Estimates, from a fitted model

For each compound: ML-estimated fundamental gap [eV]; ML-estimated mean atomic volume [Å³]; ML-estimated highest zone-center phonon frequency [THz]; ML-estimated elastic modulus [GPa]
Sr2LaInTe5 1.45 34.4 5.7 44.2
CsZn1.2Co0.8B3O7 3.53 13.02 42 75
Hf2Cs6S7 3.38 36.4 11 20.6
Li0.2Cs0.8Ag2PS4 3.01 23.9 17 36.2
KH1.5Na0.5N 3.04 15.39 81 29.8
B7Sb3As4 1.53 15.36 21 242
LaCu3S3 1.64 18.29 9.5 83
CsZn(PO2)3 5.60 16.65 34 42.0